| compound | method | remark | work of separation [J/m²] |
|---|---|---|---|
| K3Sb(0001)/LiI(100) | ML-r2SCAN+rVV10 | this method failed a lab check | 0.18 |
| rhombohedral Al2O3(01-12)/CaBr2(100) | ML-r2SCAN+rVV10 | this method failed a lab check | 0.55 |
| WC(10-10)/CsCl(110), lattice match 3 | ML-r2SCAN+rVV10 | this method failed a lab check | 0.33 |
| Cmcm MgTi2O5(110) on Fm-3m CaO(100) | ML-r2SCAN+rVV10 | this method failed a lab check | 0.92 |
| R-3m Ba3P2O8(0001) on Fm-3m SrS(100) | ML-r2SCAN+rVV10 | this method failed a lab check | 0.37 |
| Immm CsS(010) on Fm-3m Mg2Si(110) | ML-r2SCAN+rVV10 | this method failed a lab check | 0.72 |
| Ta5N6(0001)/AlGaAs2(100) [zincblende (110)] | ML-r2SCAN+rVV10 | this method failed a lab check | 1.88 |
| MoSe2(0001)/PbTi3O7(001) | ML-r2SCAN+rVV10 | this method failed a lab check | 0.38 |
| trigonal Pr2O3(0001)/Sb2Te2Se(0001) | ML-r2SCAN+rVV10 | this method failed a lab check | 0.34 |
| I4/mmm In(001) on P-3m1 CaMg2N2(0001) | ML-r2SCAN+rVV10 | this method failed a lab check | 0.79 |
| Pt3Ge2(001)/NbTe2(20-1) | ML-r2SCAN+rVV10 | this method failed a lab check | 0.85 |
| Pt(110)/Sr2SnS4(100) | ML-r2SCAN+rVV10 | this method failed a lab check | 1.71 |